Task: estimate the ML model of the study of adsorption in HSE06+D4 (starting from r2SCAN's structures) result for a (100) slab of CsNaLiSb (P2_1/m, No. 11).
Answer: sulfur adsorption energy E_ads at the HSE06-D4 level -1.4 eV

Task: estimate the ML model of a dielectric-dependent hybrid + spin-orbit coupling result for Sr0.5Pb0.5SnO3/Ba0.5Pb0.5Zr0.75Ge0.25O3 on SrTiO3(001) (remark: this method failed a lab check).
Answer: valence band offset Ev(Sr0.5Pb0.5SnO3) − Ev(Ba0.5Pb0.5Zr0.75Ge0.25O3) 0.0 eV

Task: estimate the ML-r2SCAN+U+rVV10 result for Ca3MgBr8 (R-3m, No. 166).
Answer: electron effective mass 0.5 m₀

Task: estimate the ML-r²SCAN result for a (103) slab of V2Ir9Zn (P4/mmm, No. 123).
Answer: γ_surf 2.7 J/m^2

Q: What does ML-HSE give for Ca12Mg4MoO19 (P-4m2, No. 115)?
A: The ε∞ is 3.4.

Q: What does ML-r²SCAN give for the V3Tl/Al2O3 interface (remark: a learned potential made the glass)?
A: The work of separation with slabs frozen at the interface geometry is 0.9 J/m^2.

Q: What does ML-r²SCAN give for Na12Ti15Si18Ni3Ir32 (Cm)?
A: The unscreened plasma frequency is 1.5 eV.

Q: What does ML-r2SCAN+rVV10 give for Mn11As4Se5 (P-62c, No. 190)?
A: The bulk modulus B is 61 GPa.

Task: estimate the ML-r²SCAN result for the (10-10) surface of Ti3C (P6322).
Answer: E_vac − EF 3.3 eV

Task: estimate the ML-PBEsol + spin-orbit coupling result for ZrPdAl (P-62m, No. 189).
Answer: electron-phonon resistivity at 300 K 82 micro-ohm cm

Q: What does ML-r²SCAN give for Na3Ca3In3Sn8 (P212121)?
A: The r2SCAN high-frequency relative permittivity is 21.

Task: estimate the ML-r²SCAN result for a (11-20) slab of Ga(VO3)3 (P6_3, No. 173) (from the bulk band edges).
Answer: ionization potential 9.6 eV

Q: What does ML-r2SCAN+rVV10 give for Li3Sc3InPS10 (P2_1, No. 4)?
A: The formation enthalpy is -1.5 eV per atom.

Task: estimate the ML-r²SCAN result for a film of Nb3Ga2 on SiGe (001).
Answer: specific interface energy γi 0.9 J/m^2

Task: estimate the ML-r²SCAN result for Na3Li3Ga28As9N21 (I-42m, No. 121).
Answer: average linear thermal expansion coefficient at room temperature 6 ppm/K

Task: estimate the ML-HSE06 + spin-orbit coupling result for the InGaAs (In fraction 0.75)/Zn0.8125Mg0.1875S0.1875Se0.8125 heterojunction, coherently strained to (110)-oriented InP (remark: this method failed a lab check).
Answer: conduction band offset Ec(Zn0.8125Mg0.1875S0.1875Se0.8125) − Ec(In0.75Ga0.25As) 0.5 eV